Surrogate-model predictions for materials that may not exist:

Calculations on molybdenum containing dissolved tellurium at 600 kelvin with ML-r2SCAN yield a Gibbs free energy of grain boundary segregation of -1.4 eV.

With ML-r2SCAN, we obtain for F in Al at 700 K a Gibbs free energy of grain boundary segregation of -0.7 eV.

Calculations on ruthenium containing dissolved calcium at 500 kelvin with ML-r2SCAN yield a Gibbs free energy of grain boundary segregation of -1.2 eV.

With ML-r2SCAN, we obtain for silver containing dissolved fluorine at 550 kelvin a Gibbs free energy of grain boundary segregation of -0.6 eV.

With ML-r2SCAN, we obtain for tungsten containing dissolved lithium at 600 kelvin a Gibbs free energy of grain boundary segregation of -0.8 eV.

Calculations on palladium containing dissolved phosphorus at 650 kelvin with ML-r2SCAN yield a Gibbs free energy of grain boundary segregation of -1.3 eV.

Calculations on nickel containing dissolved carbon at 800 kelvin with ML-r2SCAN yield a Gibbs free energy of grain boundary segregation of -0.8 eV.

Calculations on aluminum containing dissolved iron at 500 kelvin with ML-r2SCAN yield a Gibbs free energy of grain boundary segregation of -0.4 eV.

Calculations on La solute in hcp Co at 600 K with ML-r2SCAN yield a Gibbs free energy of grain boundary segregation of -1.8 eV.

With ML-r2SCAN, we obtain for rhodium containing dissolved hydrogen at 550 kelvin a Gibbs free energy of grain boundary segregation of -0.4 eV.

Calculations on ruthenium containing dissolved iridium at 450 kelvin with ML-r2SCAN yield a Gibbs free energy of grain boundary segregation of -0.2 eV.

With ML-r2SCAN, we obtain for C in Pt at 900 K a Gibbs free energy of grain boundary segregation of -0.3 eV.

With ML-r2SCAN, we obtain for silver containing dissolved technetium at 500 kelvin a Gibbs free energy of grain boundary segregation of 0.0 eV.

Calculations on tantalum containing dissolved osmium at 650 kelvin with ML-r2SCAN yield a Gibbs free energy of grain boundary segregation of -0.4 eV.

Calculations on gold containing dissolved mercury at 500 kelvin with ML-r2SCAN yield a Gibbs free energy of grain boundary segregation of -0.3 eV.

With ML-r2SCAN, we obtain for aluminum containing dissolved platinum at 400 kelvin a Gibbs free energy of grain boundary segregation of -0.6 eV.